{"compound": "Si2As2O7", "space_group": "Fdd2", "system": "neutral O vacancy, O-rich", "method": "ML-DFT-r2SCAN", "formation enthalpy [eV]": 3.6}
{"compound": "Zr5Cd5Te3Mo2O30", "space_group": "P312", "system": "neutral O vacancy, O-rich", "method": "ML-DFT-r2SCAN", "formation enthalpy [eV]": 2.1}